Neural-network predictions for known or invented materials (not first-principles results)

- amorphous Si0.65La0.27B0.08O1.111N0.476: ML-r²SCAN+rVV10 (remark: a learned potential made the glass) gravimetric density 3.84 g/cc
- amorphous Al0.73La0.27O0.18N0.88: ML-r²SCAN+rVV10 (remark: a learned potential made the glass) gravimetric density 4.34 g/cc
- 73.9In2O3·15.7WO3·10.4SnO2 glass: ML-r²SCAN+rVV10 (remark: a learned potential made the glass) gravimetric density 6.94 g/cc
- amorphous Co37Te33Zn30 oxide: ML-r²SCAN+rVV10 (remark: a learned potential made the glass) gravimetric density 5.52 g/cc
- Ti57Ni43 glass: ML-r²SCAN (remark: a learned potential made the glass) gravimetric density 6.20 g/cc
- amorphous As27Se14S59: ML-r²SCAN+rVV10 (remark: a learned potential made the glass) gravimetric density 3.06 g/cc
- amorphous Al53Ge32Ir15 oxide: ML-r²SCAN+rVV10 (remark: a learned potential made the glass) gravimetric density 4.44 g/cc
- amorphous Ni34B46Co20: ML-r²SCAN (remark: a learned potential made the glass) gravimetric density 7.38 g/cc
- amorphous BO0.689N0.541: ML-r²SCAN+rVV10 (remark: a learned potential made the glass) gravimetric density 2.06 g/cc
- amorphous Ir55Mg25Ca17B3 oxide: ML-r²SCAN+rVV10 (remark: a learned potential made the glass) gravimetric density 6.85 g/cc
- amorphous C52Hf30Zr18 oxynitride with 29% N: ML-r²SCAN+rVV10 (remark: a learned potential made the glass) gravimetric density 6.06 g/cc
- amorphous (CaO)0.62(MgO)0.32(HfO2)0.06: ML-r²SCAN+rVV10 (remark: a learned potential made the glass) gravimetric density 3.38 g/cc